Values estimated by a neural network for possibly hypothetical materials (not calculations)

formula, space group, case, theory, remark, result
"SiO₂/HfO₂ (amorphous, oxide dipole layer with Bi/In = 50/50)", -, -, ML-DFT (r2SCAN), a learned potential made the glass; this method failed a lab check; the HfO2 is largely crystalline, ΔVth -0.465 V
K₂Au, I4/mcm, -, ML-DFT (r2SCAN), -, intrinsic resistivity at 300 K 25.8 micro-ohm cm
Mg₃InN₃, Cmc2₁, "(110) slab, from the bulk band edges", ML-hybrid DFT (HSE06), -, E_vac − E_VBM 5.07 eV
In₄SnSe₈, I4̄, -, ML-r2SCAN+rVV10, -, effective mass (holes) 1.22 m_e
Au₂CdBi, P6̄m2, (101̄0) slab, "ML-BEEF-vdW, on RPBE's structures", -, ΔE_CO* (BEEF-vdW) -0.18 eV
Hf₄Ti₂RhS₅Bi₂Sb₄, P4̄m2, -, ML-DFT (r2SCAN), -, modulus of elasticity in shear 42.9 GPa
ClAl₃, Pm3̄m, -, ML-DFT (r2SCAN), without LO-TO splitting, highest phonon wavenumber at q = 0 (without LO–TO splitting) 335 cm⁻¹
Na₆NiPb₂, R3̄m, (101̄1) slab, ML-DFT (r2SCAN), -, electron work function 2.53 eV
TaRh3 on ZnO(000-1), -, -, ML-DFT (r2SCAN), -, specific interface energy γi 1.18 J/m2
V₁₁HgB₂₄, R3̄m, (224̄3) slab, ML-DFT (r2SCAN), -, electron work function 4.67 eV
a-ZrO₂ with a largely disordered InZn overlayer, -, -, ML-DFT (r2SCAN), a learned potential made the glass; this method failed a lab check, "effective gate work function φm,eff 3.92 eV"
CsKMg₂P₂, I4̄2d, -, ML-DFT (r2SCAN), -, E_form -0.71 eV/atom